InCdRbP₂ (space group C2/m, #12), Sc_Cd by ML-DD-RSH-CAM (remark: further charges may be stable) => transition level above valence band (+1/0) 1.34 eV
monolayer BiOCl on Pd(110) by ML-r²SCAN+rVV10 with HSE06 band edges (remark: this method failed a lab check) => electron barrier 0.01 eV
GaAuBaSe₃(001) slab (space group P4/n, #85) by an ML model of the study of adsorption in HSE06+D4 (starting from r²SCAN+rVV10's structures) => adsorption energy of S by HSE06+D4 0.55 eV
Cu₄Mn₃Sc₂ (space group Fmmm, #69) by ML-r2SCAN => plasma frequency 2.69 eV
Nd2O4Zn3 (space group Cmce), neutral Zn vacancy, Zn-rich by ML-r2SCAN => defect formation energy 0.32 eV
BeAlAsTe (space group P63mc) by ML-r2SCAN => mean electron mass 0.40 m_e
SrCdGe2O6 (space group C2/m) by ML-HSE06 => energy of formation -1.94 eV/atom
Zn3BeS4 (space group I-42m), interstitial H, in the growth that favours it most by ML-r²SCAN with HSE06 band edges (remark: further charges may be stable) => formation energy with Fermi level in mid gap 2.36 eV
bcc V, isolated Ca solute atom by ML-r2SCAN => heat of solution from its element 3.44 eV
Ag(111) on GeO₂(100) (rutile type) by ML-r²SCAN+rVV10 (remark: this method failed a lab check) => work of separation 0.59 J/m²
LaCuO₂(11-20) (R-3m) with a BaS(100) (Fm-3m) overlayer by ML-r²SCAN+rVV10 with HSE06 band edges => valence offset (film less substrate) 0.28 eV
Nb(110) on fluorite-type CeO₂(110) by ML-r²SCAN+rVV10 (remark: this method failed a lab check) => work of separation 2.65 J/m²
Ti₂PbCaO₆(010) slab (space group Amm2, #38) by ML-r²SCAN+U => surface energy 1.09 J/m2
Pbcn V2C(010) on F-43m AlAs(110) by ML-r²SCAN+rVV10 (remark: this method failed a lab check) => work of separation 2.63 J/m²
film of VRh₃(110) (Pm-3m) on Ti₉Se₂(010) (Pbam) by ML-r²SCAN+rVV10 (remark: this method failed a lab check) => work of separation 3.74 J/m²
Ag₃K₄F₁₀ (space group I4/mmm, #139) by ML-HSE06 => estimated band gap 0.00 eV
Sc2IrAg8 (space group P4/mmm), (104) surface by ML-r2SCAN => surface energy 1.14 J/m2
LaScO₃/SrHfO₃ heterojunction, (001) orientation, at the in-plane lattice constant of LaInO₃ by an ML model of a dielectric-dependent hybrid with spin–orbit coupling (remark: this method failed a lab check) => hole barrier from the first layer into the second 0.52 eV
amorphous Si88Mg12 oxide by ML-r2SCAN (remark: a learned potential made the glass) => estimated gap with tail states 4.74 eV
GaTaO4 (space group Pnc2) by ML-r2SCAN => electronic permittivity 4.64
Pd₂Gd₂O₅ (space group I-42m, #121), Oᵢ, optimal growth conditions for forming the defect by ML-r²SCAN with HSE06 band edges (remark: further charges may be stable) => formation energy with Fermi level in mid gap 1.46 eV
monolayer MoSSe (S side down) on ZrSiSe by ML-r²SCAN+rVV10 with HSE06 band edges (remark: this method failed a lab check) => electron barrier 0.64 eV
Tc₄Mn₂CuCaO₁₂ (space group P2₁, #4) by ML-r2SCAN (remark: without LO-TO splitting) => top optical phonon 721 cm-1
Mg₄Ge(011) slab (space group P-1, #2) by ML-RPBE => work function 3.52 eV